Compound  Symmetry  Method  Predicted band-gap energy [eV]
V2Te3  P3_121, No. 152  ML-HSE06  0.0